{"formula": "Ti3Pd4Al", "sg": "I4/mmm", "xc": "ML-r²SCAN", "absorption of a small sphere in water (700 to 1350 nm) [μm²/μm³]": 5.79}
{"formula": "CaPd₄Ag", "sg": "F4̄3m, no. 216", "xc": "ML-r²SCAN", "absorption of a small sphere in water (700 to 1350 nm) [μm²/μm³]": 4.98}
{"formula": "Hg₃Te₆Pd₅", "sg": "P4/nmm, no. 129", "xc": "ML-r2SCAN+rVV10", "absorption of a small sphere in water (700 to 1350 nm) [μm²/μm³]": 5.80}
{"formula": "MgZrCu3", "sg": "C2/m", "xc": "ML-r²SCAN", "absorption of a small sphere in water (700 to 1350 nm) [μm²/μm³]": 4.56}
{"formula": "LaCa₈Cu₄", "sg": "I4/mmm, no. 139", "xc": "ML-r²SCAN", "absorption of a small sphere in water (700 to 1350 nm) [μm²/μm³]": 5.66}
{"formula": "Y2Rh5Se2Bi", "sg": "P4/mbm", "xc": "ML-r²SCAN", "absorption of a small sphere in water (700 to 1350 nm) [μm²/μm³]": 5.52}
{"formula": "Ga5IrSe4", "sg": "I4/mmm", "xc": "ML-r²SCAN", "absorption of a small sphere in water (700 to 1350 nm) [μm²/μm³]": 8.25}
{"formula": "USn3", "sg": "Pm-3m", "xc": "ML-r²SCAN", "absorption of a small sphere in water (700 to 1350 nm) [μm²/μm³]": 3.45}
{"formula": "HfGaAl", "sg": "I41/amd", "xc": "ML-r²SCAN", "absorption of a small sphere in water (700 to 1350 nm) [μm²/μm³]": 4.63}
{"formula": "BaCu₃Se₃", "sg": "R3̄, no. 148", "xc": "ML-r²SCAN", "absorption of a small sphere in water (700 to 1350 nm) [μm²/μm³]": 12.4}
{"formula": "NiRh₃Si₄", "sg": "P4/mmm, no. 123", "xc": "ML-r²SCAN", "absorption of a small sphere in water (700 to 1350 nm) [μm²/μm³]": 6.22}
{"formula": "Nb₂B₃S", "sg": "P3̄m1, no. 164", "xc": "ML-r2SCAN+rVV10", "absorption of a small sphere in water (700 to 1350 nm) [μm²/μm³]": 5.38}
{"formula": "LaYP₂Ge₄", "sg": "Immm, no. 71", "xc": "ML-r²SCAN", "absorption of a small sphere in water (700 to 1350 nm) [μm²/μm³]": 5.23}
{"formula": "MgScAg₄", "sg": "I4/mcm, no. 140", "xc": "ML-r²SCAN", "absorption of a small sphere in water (700 to 1350 nm) [μm²/μm³]": 6.11}
{"formula": "Ti4GaSbAu6", "sg": "P-3m1", "xc": "ML-r²SCAN", "absorption of a small sphere in water (700 to 1350 nm) [μm²/μm³]": 4.87}
{"formula": "Heusler Rh₂MnSi", "xc": "ML-r²SCAN", "absorption of a small sphere in water (700 to 1350 nm) [μm²/μm³]": 7.01}
{"formula": "Mg₅Au₄Al", "sg": "P4/mmm, no. 123", "xc": "ML-r²SCAN", "absorption of a small sphere in water (700 to 1350 nm) [μm²/μm³]": 1.54}
{"formula": "Sc2Ti3Ga3Si2Ge", "sg": "Cm", "xc": "ML-r²SCAN", "absorption of a small sphere in water (700 to 1350 nm) [μm²/μm³]": 5.06}
{"formula": "Y4AuTeS2", "sg": "P2/m", "xc": "ML-r²SCAN", "absorption of a small sphere in water (700 to 1350 nm) [μm²/μm³]": 9.4}
{"formula": "CrFe₇Ni₈Sb₈", "sg": "Pnma, no. 62", "xc": "ML-r²SCAN", "absorption of a small sphere in water (700 to 1350 nm) [μm²/μm³]": 5.49}
{"formula": "W2NiPt", "sg": "I4/mmm", "xc": "ML-r²SCAN", "absorption of a small sphere in water (700 to 1350 nm) [μm²/μm³]": 3.57}
{"formula": "SrRu₂Si₂", "sg": "P4/nmm, no. 129", "xc": "ML-r²SCAN", "absorption of a small sphere in water (700 to 1350 nm) [μm²/μm³]": 6.18}
{"formula": "Pt₂AuTe₃", "sg": "P3̄m1, no. 164", "xc": "ML-r²SCAN", "absorption of a small sphere in water (700 to 1350 nm) [μm²/μm³]": 3.72}
{"formula": "In₂Cu₃Ir₂Au", "sg": "P6̄m2, no. 187", "xc": "ML-r²SCAN", "absorption of a small sphere in water (700 to 1350 nm) [μm²/μm³]": 5.04}